ML estimates (not simulated directly).

## Bi6Sr5O14 (P21/c), silicon at the bismuth position (Si_Bi)
ML-DD-RSH-CAM results
remark: further charges may be stable
transition level above valence band (+1/0): 3.2 eV